Machine-learning estimates, not calculations

With ML-estimated r2SCAN+rVV10, we obtain for GeS(100) (Pnma) with a Cs(100) (Im-3m) overlayer (remark: this method failed a lab check: work of separation) a W_sep of 0.53 J m-2. Calculations on BaCl2(001) (Pnma) with a CuAl(10-1) (C2/m) overlayer with ML-estimated r2SCAN+rVV10 (remark: this method failed a lab check: work of separation) yield a W_sep of 0.57 J m-2. With ML-estimated r2SCAN+rVV10, we obtain for TiRe(111) (Pm-3m) with a TaB(111) (Cmcm) overlayer a W_sep of 5.02 J m-2. Calculations on Ce(001)/ZnWO4(010) with ML-estimated r2SCAN+rVV10 (remark: this method failed a lab check: a work of adhesion's change between two substrates) yield a W_sep of 2.37 J m-2.